Estimated by a model fitted to DFT

| Formula | Method | Remark | Interfacial work of separation [J m⁻²] |
|---|---|---|---|
| Re(0001)/rock salt-structured TaC(110) interface | ML-predicted r²SCAN+rVV10 | this method has passed no lab check, and failed one on pairs that react | 5.6 |